Estimated by a model fitted to DFT

compound, method, interfacial work of separation [J/m^2]
CaPtO3(110) covered by Rb2ZnCl4(010), ML-estimated r²SCAN+rVV10, 0.8
RuO2(110) covered by SiTe2(01-11), ML-estimated r²SCAN+rVV10, 1.4
Pt2Te3(0001) covered by Ir(100), ML-estimated r²SCAN+rVV10, 2.4
P63/mmc Hf2S(10-12) on Pm-3m MgAu(100), ML-estimated r²SCAN+rVV10, 3.2